Estimates for ideal, clean interfaces

## P4132 Nb3Al2C(110)/Fd-3m Y2Ti2O7(110)
ML-predicted r2SCAN+rVV10 results
remark: this method failed a lab check: work of separation
work of separation (WoS): 1.79 J/m²

## P63/mmc Ho(10-10)/Pm-3m PdCu3(111)
ML-predicted r2SCAN+rVV10 results
work of separation (WoS): 3.43 J/m²

## Pm-3m NdCd(111)/P6422 TaSi2(10-10)
ML-predicted r2SCAN+rVV10 results
work of separation (WoS): 2.95 J/m²

## P6/mmm YSi2(11-20) on P-6m2 WN(10-12)
ML-predicted r2SCAN+rVV10 results
work of separation (WoS): 3.17 J/m²

## Pm-3n Nb3Au(111)/Imm2 Cu2SnTe3(101)
ML-predicted r2SCAN+rVV10 results
work of separation (WoS): 2.6 J/m²

## P6/mmm YGa2(10-11) on P6/mmm SrAg5(11-21)
ML-predicted r2SCAN+rVV10 results
work of separation (WoS): 1.85 J/m²

## I4/mcm Ni2B(110)/P6/mmm ZrB2(0001)
ML-predicted r2SCAN+rVV10 results
work of separation (WoS): 5.27 J/m²

## La(111) deposited on TiSi-terminated Ti5Si3(0001) (Mn5Si3 structure)
ML-predicted r2SCAN+rVV10 results
remark: this method has passed no lab check, and failed one on pairs that react
interfacial cleavage energy: 2.59 J/m²

## P21/c Pt5Se4(001) on Pm-3m ZrRu(100)
ML-predicted r2SCAN+rVV10 results
work of separation (WoS): 3.38 J/m²

## Fm-3m HfN(100)/R-3 ZnPdF6(12-32)
ML-predicted r2SCAN+rVV10 results
remark: this method failed a lab check: work of separation
work of separation (WoS): 5.51 J/m²

## Pmmn Ag3Sn(001)/Pnma Cr3C2(101)
ML-predicted r2SCAN+rVV10 results
work of separation (WoS): 2.55 J/m²

## Pm-3m TlBr(110) on Cc Cu2SnS3(010)
ML-predicted r2SCAN+rVV10 results
work of separation (WoS): 0.59 J/m²